Surrogate-model predictions

Calculations on a complex of Al on the Zn sublattice and Si occupying one Te site at nearest-neighbour separation in ZnTe (F-43m) with ML-HSE06 yield a binding energy of the pair in charge state -1 of 1.03 eV.
Calculations on a complex of F on the O site and La at a Hf site in monoclinic HfO2 with surrogate HSE06 yield a fixed-charge binding energy (q = +1) of 0.33 eV.
Calculations on a H atom at an interstitial site beside substitutional As on the Se sublattice in bulk 2H-WSe2 with ML-predicted HSE06 yield a reaction energy gain for As_Se(-1) + H_i(+1) → As_Se–H_i(0) of 1.16 eV.
With ML-predicted HSE06, we obtain for a complex of one Nb atom in place of a host Hf atom and F on the O sublattice at nearest-neighbour separation in HfSiO4 (I41/amd) a binding energy (positive if they attract) (F_O(+1) + Nb_Hf(+1) → F_O–Nb_Hf(+2)) of -0.36 eV.
Calculations on Cl on O's site next to interstitial Fe in cubic CeO2 with ML-HSE06 yield a binding energy associated with Cl_O(+1) + Fe_i(+1) → Cl_O–Fe_i(+2) of 0.11 eV.
With ML-estimated HSE06, we obtain for substitutional Nb on the Al site next to Ge occupying one Al site in wurtzite AlN a complex binding energy for total charge -1 of 1.03 eV.
With ML-HSE06, we obtain for the V_Hf-O_i complex in HfZrO4 (Pc) (an ordered alloy) an equilibrium binding energy at the host's own trapped hole's level of 2.41 eV.
Calculations on the nearest-neighbour pair of Cl at a site normally held by C and the P-on-C substitution in C (Fd-3m) with ML-predicted HSE06 yield a binding energy (positive if they attract) (Cl_C(-1) + P_C(0) → Cl_C–P_C(-1)) of 3.38 eV.
With surrogate HSE06, we obtain for the Ge_C substitutional defect and substitutional Pd on the C site on neighbouring sites in 4H-SiC an energy released by the reaction Ge_C(0) + Pd_C(+1) → Ge_C–Pd_C(+1) of 0.23 eV.
Calculations on a complex of Zn on the Si site and an extra, interstitial F atom in α-quartz SiO2 with ML-HSE06 yield a binding energy (positive if they attract) (Zn_Si(0) + F_i(+1) → Zn_Si–F_i(+1)) of 1.2 eV.
With estimated HSE06, we obtain for the Y_Ga-Mn_i pair in β-Ga2O3 a fixed-charge binding energy for Y_Ga(0) + Mn_i(+2) → Y_Ga–Mn_i(+2) of -0.01 eV.
Calculations on a Na atom at an interstitial site beside a K atom at an interstitial site in cubic BN with surrogate HSE06 yield a binding energy evaluated at the conduction band's bottom of 0.97 eV.